Learned estimates of DFT results (not calculations).

We ran ML-r²SCAN on the (100) surface of MgPdSb (F-43m) and found that its surface energy is 1.0 J/m².
We ran ML-r²SCAN on Co21RhSc17Te2 (R3m) and found that its predicted band gap is 0.0 eV.
We ran ML-HSE06 on the (100) surface of Na2CrHf2S6 (C2/m) (from the bulk band edges) and found that its ionization potential is 3.8 eV.
We ran ML-r²SCAN on Pd3Ca6RaO12 (C2, No. 5) and found that its predicted band gap is 1.8 eV.
We ran an ML model of the study of adsorption in HSE06 (starting from r²SCAN's structures) on Ti3GaC2 MAX phase(0001) surface and found that its adsorption energy of H by HSE06 is -1.5 eV.
We ran ML-r²SCAN on Zn3MgSe4 (I-42m, No. 121) and found that its static dielectric constant is 9.
When V2AlC(0001) on a BaAgP(10-10) substrate is calculated with ML-r²SCAN+rVV10 with HSE06 band edges (remark: this method failed a lab check), the electron barrier is 0.7 eV.
We ran an ML model of a learned potential on amorphous Ge0.38Sb0.13Te0.15S0.34 and found that its density is 4.4 g/cm³.